Machine-learning estimates, not calculations

Calculations on a pair made of a vacant Si site and a vacant Si site in hafnon (HfO$_{4}$Si) with surrogate hybrid DFT (HSE06) (remark: shallow levels aren't counted) yield a trap depth E$_{c}$ − E$_{t}$ (4-/5-) of 3.61 eV. With ML-hybrid DFT (HSE06), we obtain for a pair made of a Se dopant on a F site and a Na dopant on a Ca site in α-CaF$_{2}$ (remark: shallow levels aren't counted) a trap depth E$_{c}$ − E$_{t}$ (4+/2+) of 8.88 eV. Calculations on a pair made of a Ni dopant on a La site and a Nb dopant on an Al site in rhombohedral AlLaO$_{3}$ with ML-estimated hybrid DFT (HSE06) (remark: shallow levels aren't counted) yield a trap depth E$_{c}$ − E$_{t}$ (1+/0) of 1.54 eV. Calculations on C on O's site next to Fe on Mg's site in MgO (Fm-3m) with ML-estimated hybrid DFT (HSE06) (remark: shallow levels aren't counted) yield a trap depth E$_{c}$ − E$_{t}$ (2+/1+) of 4.43 eV. Calculations on C on O's site next to Lu on Hf's site in HfO2 (Pca21) with ML-predicted hybrid DFT (HSE06) (remark: shallow levels aren't counted) yield a trap depth E$_{c}$ − E$_{t}$ (2-/3-) of 2.63 eV. With ML-predicted hybrid DFT (HSE06), we obtain for a pair made of a Ta dopant on a Si site and an As dopant on an O site in sinoite (N$_{2}$OSi$_{2}$) (remark: shallow levels aren't counted) a trap depth E$_{c}$ − E$_{t}$ (1+/0) of 4.95 eV. Calculations on a pair made of a La dopant on a Ge site and Ge on the O site in quartz-type GeO$_{2}$ with ML-hybrid DFT (HSE06) (remark: shallow levels aren't counted) yield a trap depth E$_{c}$ − E$_{t}$ (1+/0) of 1.86 eV. With ML-predicted hybrid DFT (HSE06), we obtain for a pair made of Li at an interstitial site and a Sn dopant on a B site in h-BN (remark: shallow levels aren't counted) a trap depth E$_{c}$ − E$_{t}$ (2+/0) of 3.51 eV.